crystal, symmetry, case, functional, four phonon percent of heat carrying phonons scattering
Ag2MgGeTe4, I-42m, T/K = 300, ML-r2SCAN+rVV10, 28.7
Cu2MnSnS4 (copper manganese tin sulfide), Pmn21, T/K = 300, ML-r2SCAN, 17.1
Na3Ta8Cu21Te32, P1, T/K = 300, ML-r2SCAN+rVV10, 11.2
ScTi2Al3Ag4Se12, R-3m, T/K = 300, ML-r2SCAN, 19.2
Gd2MoO6, C2/c, T/K = 300, ML-r2SCAN, 6.7
Na3Ca3InP4, P63mc, T/K = 300, ML-r2SCAN, 14.0
RbZn2InS4, I-42m, at 300 K, ML-r2SCAN, 13.6
Tl3Ga5O12, P21, T/K = 300, ML-r2SCAN, 9.3